Crystal	Space group	System	Method	Migration barrier [eV]
cubic O₃Pt	No. 223	O vacancy hopping, path: the easiest	ML-r²SCAN on a learned potential's paths	1.15
orthorhombic Ba-Au-Bi compound Ba₃AuBi₃	No. 44	diffusion of interstitial Au, path: the easiest	ML-r²SCAN on a learned potential's paths	0.47
Sc6SeS5	C2/m	S migration by the vacancy mechanism, path: the easiest	ML-r²SCAN on a learned potential's paths	2.39
triclinic CaSb₂F₁₂	No. 2	Ca vacancy hopping, ion charge: 2, path: the easiest	ML-r²SCAN+rVV10 on a learned potential's paths	1.79
tetragonal CaWO₄ (calcium tungsten oxide)	No. 88	diffusion of interstitial Ca, ion charge: 2, path: the easiest	ML-r²SCAN on a learned potential's paths	0.48
tetragonal BaInGaO₄ (barium indium gallium oxide)	No. 82	Ba vacancy hopping, ion charge: 3, path: the easiest	ML-HSE06 on a learned potential's paths	1.60
monoclinic AsPTe₃	No. 10	As vacancy hopping, ion charge: 3, path: the easiest	ML-HSE06 on a learned potential's paths	1.17
tetragonal Mn₅As₄ (manganese arsenide)	No. 87	diffusion of interstitial Mn, path: the easiest	ML-r²SCAN on a learned potential's paths	0.63
Ga3AsS3	Cm	As migration by the interstitial mechanism, charge: 1, path: the easiest	ML-r²SCAN on a learned potential's paths	0.58
rhombohedral Li₂TaVO₆ (lithium tantalum vanadium oxide)	No. 146	Li vacancy hopping, ion charge: 1, path: the easiest	ML-r²SCAN on a learned potential's paths	1.16
tetragonal Bi₂OS₂	No. 129	O vacancy hopping, ion charge: -2, path: the easiest	ML-HSE06 on a learned potential's paths	0.43
orthorhombic K₃LiP₂O₇	No. 20	O vacancy hopping, ion charge: -2, path: the easiest	ML-r²SCAN on a learned potential's paths	0.52
cubic La₂O₃ (lanthanum oxide)	No. 206	O vacancy hopping, ion charge: -2, path: the easiest	ML-HSE06 on a learned potential's paths	0.73
orthorhombic C₆H₈MnO₄S₂	No. 18	diffusion of interstitial C, ion charge: 2, path: the easiest	ML-HSE06 on a learned potential's paths	0.78
DyAlO₃ perovskite	-	Dy vacancy hopping, ion charge: 3, path: the easiest	ML-HSE06 on a learned potential's paths	4.15
hexagonal Fe₃Ge₂ (iron germanide)	No. 187	Fe vacancy hopping, path: the easiest	ML-r²SCAN on a learned potential's paths	1.07
cubic Ba₂ZrHfO₆ (barium zirconium hafnium oxide)	No. 225	O vacancy hopping, ion charge: -2, path: the easiest	ML-r²SCAN on a learned potential's paths	0.79
monoclinic Tl₃CuO₂ (thallium copper oxide)	No. 14	O vacancy hopping, ion charge: -2, path: the easiest	ML-r²SCAN+U on a learned potential's paths	0.57
monoclinic Sc₂GeSe₄	No. 5	Ge vacancy hopping, ion charge: 1, path: the easiest	ML-HSE06 on a learned potential's paths	1.11
cubic Ho₃ScO₆ (holmium scandium oxide)	No. 206	Ho vacancy hopping, ion charge: 2, path: the easiest	ML-r²SCAN on a learned potential's paths	2.43
monoclinic LaAsS₃	No. 11	diffusion of interstitial S, path: the easiest	ML-r²SCAN+rVV10 on a learned potential's paths	0.53
orthorhombic RbKTa₂Te₂O₁₂	No. 44	diffusion of interstitial Ta, ion charge: 2, path: the easiest	ML-r²SCAN on a learned potential's paths	2.20
orthorhombic K₂Np₂O₇ (potassium neptunium oxide)	No. 74	Np vacancy hopping, ion charge: 2, path: the easiest	ML-r²SCAN+U on a learned potential's paths	2.56
hexagonal Ba₂CeO₄ (barium cerium oxide)	No. 189	Ba vacancy hopping, ion charge: 3, path: the easiest	ML-r²SCAN on a learned potential's paths	1.13